Values estimated by a neural network.

compound & space group & system & theory & remark & result \\
\hline
hexagonal cadmium (0001)/cubic rubidium hexachlorotellurate (111) stack & - & - & ML-r2SCAN+rVV10 & this method failed a lab check & work per unit area to separate the interface into two free surfaces 0.3 J/m² \\
a-Si56Bi33K11 & - & - & ML-r²SCAN & a learned potential made the glass & mass per unit volume 5.0 g cm⁻³ \\
ScPdPtCu & I-4m2 & - & ML-r²SCAN & - & shear modulus G 63 GPa \\
Al0.75Ga0.25As0.5625Sb0.4375/AlAsSb (Sb content 18.75%) heterojunction on InP(001) & - & - & ML-HSE06+SOC & this method failed a lab check & ΔEv (Al0.75Ga0.25As0.5625Sb0.4375 relative to AlAs0.8125Sb0.1875) 0.3 eV \\
orthorhombic As4Ca2Li4Th(1 1 4) slab & Immm & - & ML-r2SCAN+rVV10 & - & surface energy per unit area 0.9 J/m² \\
cubic Ag2MoO4 & Pn-3m & - & ML-HSE06 & - & formation energy per atom -1.1 eV per atom \\
monoclinic AgAsLiPS6 & C2/m & - & ML-r2SCAN and r2SCAN+rVV10 & - & ion-clamped dielectric constant 6.7 \\
trigonal Ce2O2S & P-3m1 & 300 K & ML-r²SCAN & - & isotopically pure lattice thermal conductivity 10 W/(m K) \\
CdSiP2 & I-42d & Sc on Si's site & ML-r2SCAN with HSE06 band edges & further charges may be stable & acceptor ionization energy (0/-1) 0.3 eV \\
orthorhombic BaNpO4(0 1 0) slab & Pbcm & - & ML-r2SCAN+U & - & surface energy per unit area 0.7 J/m² \\
monoclinic GeNaO5U & C2/c & - & ML-HSE06 & - & predicted Eg 3.9 eV \\
triclinic C14H19BF2O3 & P-1 & - & ML-r2SCAN+rVV10 & - & incompressibility 12 GPa \\
orthorhombic Sr2PdO3 (001)/orthorhombic ScAlN2 (110) [wurtzite (10-10)] stack & - & - & ML-r2SCAN+rVV10 & this method failed a lab check & work per unit area to separate the interface into two free surfaces 1.4 J/m² \\
nickel (111) on top of B-ended vanadium diboride (0001) (aluminium diboride structure) & - & - & ML-r2SCAN+rVV10 & this method failed a lab check & reversible work per unit area to separate the interface into two free surfaces 4.6 J/m² \\
orthorhombic BIrY & Pnma & - & ML-r²SCAN & - & formation energy per atom -0.8 eV per atom \\
monoclinic Ac7N8Y & Cm & pair of Ac_Y and Y_Ac antisite defects, charge: 0 & ML-r²SCAN & - & antisite pair formation energy (nearby sites) -0.3 eV \\